About these data: all values are estimated by a machine-learned model of the named method and are neither calculated nor measured. Some random noise has been added.

Checked the surrogate r2SCAN+rVV10 relaxed work of adhesion for the Pd(111)/RuO2(110) (rutile structure) interface after the addition of Zr impurities at 7.7e14 cm⁻² (remark: this method has passed no lab check, and failed one on pairs that react) and got 2.80 J/m².
When an overlayer of CoAl(110) on Ta-ended tungsten carbide-type TaN(10-11) with N at an areal density of 7.8 nm^-2 at the buried interface (remark: this method has passed no lab check, and failed one on pairs that react) is treated with surrogate r2SCAN+rVV10, the relaxed work of separation is 3.41 J/m².
The work of separation for the Cu(111)-on-B-ended ZrB2(0001) (aluminium diboride structure) interface carrying 11.5 atoms/nm² of Cr (remark: not checked against measurements), according to surrogate r2SCAN, is about 3.4 J/m2.
In this work, the relaxed work of separation (impurity left on the energetically preferred surface) for Pt(111) bonded to O-ended delafossite-type PtCoO2(0001) with an amount of S equivalent to 3/4 ML in between (remark: this method has passed no lab check, and failed one on pairs that react) at the surrogate r2SCAN+rVV10 level is 0.5 J/m2.
Based on surrogate r2SCAN+rVV10, the film-substrate work of separation (including relaxation, with the impurity remaining on the surface where it is more stable) for the Cr(110)/Pd2Si(11-21) (Fe2P structure) interface after the addition of 8.5e14 H atoms per square centimetre (remark: this method has passed no lab check, and failed one on pairs that react) is estimated at about 2.4 J/m2.
For an interface holding 1.1e15 atoms/cm² of N between Sb(0001) and B-ended aluminium diboride-type ScB2(11-21) (remark: this method has passed no lab check, and failed one on pairs that react), the surrogate r2SCAN+rVV10 interfacial work of separation (both surfaces relaxed, impurity retained by the one that binds it more strongly) is 0.3 J/m2.
